Approximate values from a learned model for known or invented materials (not first-principles results):

Calculations on Mg on Ga's site in Ga2O3 (space group C2/m) with ML-r²SCAN (remark: further charges may be stable) yield an ε(0/-) − Ev of 1.10 eV.
Calculations on a Co dopant on a Sn site in ordered SnAs0.25P0.75 (space group P-3) with ML-HSE06 (remark: further charges may be stable) yield an ε(0/-) − Ev of 0.34 eV.
Calculations on interstitial As in MgZn2As2 (space group P-3m1) with ML-r2SCAN with HSE06 band edges (remark: further charges may be stable) yield an ε(0/-) − Ev of 0.40 eV.
With ML-HSE06, we obtain for an In dopant on a Se site in dipotassium diselenide (space group P63/mmc) (remark: further charges may be stable) an ε(0/-) − Ev of 1.72 eV.
With ML-r2SCAN with HSE06 band edges, we obtain for Si on P's site in GaAl3P4 (space group P-43m) (remark: further charges may be stable) an ε(0/-) − Ev of 0.59 eV.
With ML-HSE06, we obtain for interstitial P in ordered In0.5Ga0.5P (space group I-42d) (remark: further charges may be stable) an ε(0/-) − Ev of 1.32 eV.
With ML-r2SCAN with HSE06 band edges, we obtain for a Cu vacancy in CaCu2GeS4 (space group P3121) (remark: further charges may be stable) an ε(0/-) − Ev of 0.11 eV.
Calculations on a La dopant on a Ba site in Ba2InO6Sb (space group Fm-3m) with ML-DD-RSH-CAM (remark: further charges may be stable) yield an ε(0/-) − Ev of 4.35 eV.
Calculations on N on S's site in AgGaSiS4 (space group I-4) with ML-r2SCAN with HSE06 band edges (remark: further charges may be stable) yield an ε(0/-) − Ev of 0.97 eV.
With ML-HSE06, we obtain for a Cl dopant on an O site in alphaII-vanadium oxyphosphate (remark: further charges may be stable) an ε(0/-) − Ev of 2.60 eV.
With ML-r2SCAN with HSE06 band edges, we obtain for K on the P site in potassium phosphate tribasic (space group P213) (remark: further charges may be stable) an ε(0/-) − Ev of 2.52 eV.
With ML-r2SCAN with HSE06 band edges, we obtain for a N dopant on a Hf site in F5HfRb (space group Cmce) (remark: further charges may be stable) an ε(0/-) − Ev of 3.92 eV.